{"formula": "orthorhombic Ga2Ti3Sc", "sg": "Fmm2", "xc": "ML-r2SCAN", "density [g/cm³]": 5.26}
{"formula": "I-42d AgAlS2(101) deposited on P42/mnm TiO2(101)", "xc": "ML-r²SCAN+rVV10", "shortest distance across [Å]": 1.78}
{"formula": "tetragonal Sn3InPt12", "sg": "P4/mmm", "xc": "ML-r2SCAN", "interband ε2 (1 eV)": 23.0}
{"formula": "rhombohedral Co2Li6Na3Sb3Br22", "sg": "R3", "xc": "ML-r²SCAN+rVV10 shifted to the HSE06 gap", "onset of direct absorption at 1 per μm [eV]": 3.13}
{"formula": "GaSbSO2F6", "sg": "P21/c", "xc": "ML-r2SCAN", "strongest infrared line's intensity [km/mol]": 510}
{"formula": "Ni3Nb15Sn2", "sg": "P-4m2", "xc": "ML-r2SCAN", "states at Fermi level [per eV per atom]": 1.12}
{"formula": "hexagonal Sr3RhC3N3", "sg": "P63/m", "xc": "ML-r2SCAN", "strongest infrared line [cm-1]": 1897}
{"formula": "triclinic Au2CuNbSe3S", "sg": "P1", "xc": "ML-r2SCAN", "highest polar longitudinal frequency [cm-1]": 413}
{"formula": "monoclinic SnCu2Te3", "sg": "Cc", "xc": "ML-r2SCAN", "unscreened plasma energy of free electrons [eV]": 1.26}
{"formula": "orthorhombic Ti2Pd9Zr", "sg": "Fddd", "xc": "ML-r2SCAN", "interband ε2 (0.75 eV)": 25.1}
{"formula": "triclinic Y3CaLi4F15", "sg": "P1", "xc": "ML-r²SCAN + spin-orbit coupling", "conduction spin splitting coefficient α [eV Å]": 0.0665}
{"formula": "rhombohedral Mn3MoHf2", "sg": "R-3m", "xc": "ML-r2SCAN", "states at Fermi level [per eV per atom]": 0.542}
{"formula": "rhombohedral CrInSr3O6", "sg": "R-3c", "xc": "ML-r²SCAN+U", "hole mass (in the ab plane) [m_e]": 15.7}
{"formula": "TaCoRuPd", "sg": "Pmmm", "xc": "ML-r2SCAN", "states at Fermi level [per eV per atom]": 0.467}
{"formula": "trigonal Nb2Sr4O9", "sg": "P-3c1", "case": "neutral niobium vacancy (V_{Nb}), niobium chemical potential at its upper limit", "xc": "ML-r2SCAN", "unrelaxed formation energy [eV]": 19.0}
{"formula": "Fm-3m Na2S(110) on Pm-3m CsPbCl3(100)", "xc": "ML-r²SCAN+rVV10", "shortest distance across [Å]": 2.68}
{"formula": "trigonal Cr2Si", "sg": "P31m", "xc": "ML-r2SCAN", "magnetisation [T]": 0.009}
{"formula": "rhombohedral Zr5Ce2GeSb7", "sg": "R-3", "xc": "ML-r2SCAN", "interband ε2 (3 eV)": 14.3}
{"formula": "hexagonal Hf5N4", "sg": "P63/mcm", "xc": "ML-PBEsol", "net magnetic moment [μB per atom]": 0.000}
{"formula": "tetragonal Rh7Ga11Sr7", "sg": "P4/mmm", "xc": "ML-r2SCAN", "states at Fermi level [per eV per atom]": 0.427}
{"formula": "Sb2InPt4Sn3", "sg": "P-4m2", "xc": "ML-r2SCAN", "wavelength (dip in reflectance) [nm]": 550}
{"formula": "tetragonal Au4IrCu5", "sg": "P4/mmm", "xc": "ML-r2SCAN", "permittivity at 633 nm (ε1)": -13.0}
{"formula": "K2GeTe3O12", "sg": "R-3m", "xc": "ML-r²SCAN+U shifted to the HSE06 gap", "refractive index at 589 nm": 1.86}
{"formula": "triclinic Al2Zn3Mg4", "sg": "P-1", "xc": "ML-r2SCAN", "states at the Fermi level [per eV per atom]": 0.321}